Values estimated by a neural network (not calculations):

| Compound | Functional | Remark | E_c − E_F at the interface [eV] |
|---|---|---|---|
| Si (110) with a ZrC overlayer | ML-r²SCAN with HSE06 band edges | this method failed a lab check | 0.45 |
| AlGaAs₂ (110) with a Pt₇Cu overlayer | ML-r²SCAN with HSE06 band edges | this method failed a lab check | 0.90 |
| Si (111) with a Sc₅Si₃ overlayer, with Ga segregated at the interface | ML-r²SCAN with HSE06 band edges | this method failed a lab check | 0.28 |
| SiGe (001) with an Au₂Ga overlayer | ML-r²SCAN with HSE06 band edges | this method failed a lab check | 0.84 |